- In<sub>7</sub>GaSb<sub>8</sub> in F-43m, substitutional Sn on the In site: ML-DD-RSH-CAM (remark: further charges may be stable) transition level above valence band (+1/0) 0.37 eV
- Hf2RhAgSi2 in Pm, Si vacancy: ML-HSE06 hybrid DFT (remark: further charges may be stable) transition level above valence band (+1/0) 0.32 eV
- FeSe2 in Pnnm, F on Se's site: ML-r²SCAN with HSE06 band edges (remark: further charges may be stable) transition level above valence band (+1/0) 0.38 eV
- InGeTe<sub>3</sub> in R-3, substitutional N on the Te site: ML-HSE06 hybrid DFT (remark: further charges may be stable) transition level above valence band (+1/0) 0.15 eV